formula; space group; system; functional; remark; result
C12H19NOZn; P-1; H antisite on the C site (H_C), Δμ at the growth limit of lowest defect ΔH_f; ML-r2SCAN+rVV10 with HSE06 band edges; further charges may be stable; defect formation energy E^f for a mid-gap Fermi level 1.1 eV
SrMg2As2; P-3m1; C incorporated on the As sublattice (C_As), Δμ at the growth limit of lowest defect ΔH_f; ML-r2SCAN+rVV10 with HSE06 band edges; further charges may be stable; defect formation energy E^f for a mid-gap Fermi level 1.9 eV
dmitryivanovite (calcium monoaluminate); -; Ca interstitial (Ca_i), Δμ at the growth limit of lowest defect ΔH_f; ML-r2SCAN with HSE06 band edges; further charges may be stable; defect formation energy E^f for a mid-gap Fermi level -1.1 eV
ordered Rb0.75Na0.25Pb; Cmcm; Pb antisite on the Rb site (Pb_Rb), Δμ at the growth limit of lowest defect ΔH_f; ML-r2SCAN with HSE06 band edges; further charges may be stable; defect formation energy E^f for a mid-gap Fermi level 0.7 eV
BaPdTe; I4_1md; Br incorporated on the Te sublattice (Br_Te), Δμ at the growth limit of lowest defect ΔH_f; ML-r2SCAN+rVV10 with HSE06 band edges; further charges may be stable; defect formation energy E^f for a mid-gap Fermi level 1.4 eV
BaAgSF; P4/nmm; O incorporated on the F sublattice (O_F); an ML model of the study of a defect (r2SCAN+rVV10, against HSE06's band edges, with one trapped carrier's self-interaction removed); further charges may be stable; defect formation energy at mid-gap under the most favorable growth conditions 0.7 eV
CsAu2F7; C2/c; Se on F's site, in the growth that favours it most; ML-r2SCAN with HSE06 band edges; further charges may be stable; defect formation energy E^f for a mid-gap Fermi level 3.6 eV
Cd2NbSbO7; Ima2; Nb interstitial (Nb_i), Δμ at the growth limit of lowest defect ΔH_f; ML-r2SCAN with HSE06 band edges; further charges may be stable; defect formation energy E^f for a mid-gap Fermi level 0.5 eV
Ag2CdGeTe2Se2; C2; In on Ge's site, in the growth that favours it most; ML-r2SCAN+rVV10 with HSE06 band edges; further charges may be stable; defect formation energy E^f for a mid-gap Fermi level 0.5 eV
WC4O4; Ibam; C-site vacancy (V_C), Δμ at the growth limit of lowest defect ΔH_f; ML-r2SCAN+rVV10 with HSE06 band edges; further charges may be stable; defect formation energy E^f for a mid-gap Fermi level 1.2 eV
YPSe3O; P-1; H interstitial (H_i), Δμ at the growth limit of lowest defect ΔH_f; ML-r2SCAN+rVV10 with HSE06 band edges; further charges may be stable; defect formation energy E^f for a mid-gap Fermi level 1.2 eV
Ba2Ge; Pnma; Ge-site vacancy (V_Ge), Δμ at the growth limit of lowest defect ΔH_f; ML-r2SCAN with HSE06 band edges; further charges may be stable; defect formation energy E^f for a mid-gap Fermi level 0.0 eV
HAsSe2; R-3m; N incorporated on the As sublattice (N_As), Δμ at the growth limit of lowest defect ΔH_f; ML-r2SCAN with HSE06 band edges; further charges may be stable; defect formation energy E^f for a mid-gap Fermi level 2.2 eV
Ge3N4; P31c; Al on Ge's site; an ML model of the study of a defect (r2SCAN, against HSE06's band edges, with one trapped carrier's self-interaction removed); further charges may be stable; defect formation energy at mid-gap under the most favorable growth conditions 0.6 eV
Mg2SnSiP4; I-4; Fe incorporated on the Sn sublattice (Fe_Sn); an ML model of the study of a defect (r2SCAN, against HSE06's band edges); further charges may be stable; defect formation energy at mid-gap under the most favorable growth conditions 2.1 eV
orthorhombic dicalcium germanide; -; Ca-site vacancy (V_Ca), Δμ at the growth limit of lowest defect ΔH_f; ML-r2SCAN with HSE06 band edges; further charges may be stable; defect formation energy E^f for a mid-gap Fermi level 1.1 eV
BaZn2As2; Pnma; K incorporated on the Ba sublattice (K_Ba), Δμ at the growth limit of lowest defect ΔH_f; ML-r2SCAN with HSE06 band edges; further charges may be stable; defect formation energy E^f for a mid-gap Fermi level -0.5 eV
Bi4(P2Se6)3; P-1; I incorporated on the Se sublattice (I_Se), Δμ at the growth limit of lowest defect ΔH_f; ML-r2SCAN+rVV10 with HSE06 band edges; further charges may be stable; defect formation energy E^f for a mid-gap Fermi level 1.3 eV
SrHfS3; Pnma; Co on Hf's site, in the growth that favours it most; ML-r2SCAN with HSE06 band edges; further charges may be stable; defect formation energy E^f for a mid-gap Fermi level 1.5 eV
SrS3; Pc; Y on Sr's site, in the growth that favours it most; ML-r2SCAN+rVV10 with HSE06 band edges; further charges may be stable; defect formation energy E^f for a mid-gap Fermi level 1.1 eV
KSnPS4; P21/c; Ba on Sn's site, in the growth that favours it most; ML-r2SCAN with HSE06 band edges; further charges may be stable; defect formation energy E^f for a mid-gap Fermi level 0.3 eV
CuVO3; R-3; Cl incorporated on the O sublattice (Cl_O), Δμ at the growth limit of lowest defect ΔH_f; ML-r2SCAN with HSE06 band edges; further charges may be stable; defect formation energy E^f for a mid-gap Fermi level 1.9 eV
SrGe2B2O8; Pnma; La incorporated on the Sr sublattice (La_Sr), Δμ at the growth limit of lowest defect ΔH_f; ML-r2SCAN with HSE06 band edges; further charges may be stable; defect formation energy E^f for a mid-gap Fermi level -0.2 eV
LaAc2NpO8; P2/m; interstitial Ac, in the growth that favours it most; ML-r2SCAN with HSE06 band edges; further charges may be stable; defect formation energy E^f for a mid-gap Fermi level 2.6 eV